| crystal | space group | functional | vibrational free energy (298 K) [meV/atom] |
|---|---|---|---|
| AgCoTe2 | P21/m | ML-r²SCAN | -46 |
| Zn2FeScO5 | P63/mmc | ML-r²SCAN+U | 37 |
| GdTeCl | P4/nmm, No. 129 | ML-r²SCAN | -44 |
| Cu2V | Immm, No. 71 | ML-r²SCAN | -8 |
| PtCdBa3O6 | R-3c, No. 167 | ML-r²SCAN | 7 |
| CaRbH3 | Pm-3m, No. 221 | ML-r²SCAN | 54 |
| Rb2CdTeS | P3m1 | ML-r²SCAN+rVV10 | -65 |
| C12H15N7O2 | P2_1/m, No. 11 | ML-r²SCAN | 191 |
| C24H20CrRb | I-42m, No. 121 | ML-r²SCAN+rVV10 | 191 |
| Mo2CuSbO8 | C2/c, No. 15 | ML-r²SCAN | 36 |
| TiBeN2 | I-42d, No. 122 | ML-r²SCAN | 81 |
| Ni3CdO4 | Pm-3n, No. 223 | ML-r²SCAN+U | 41 |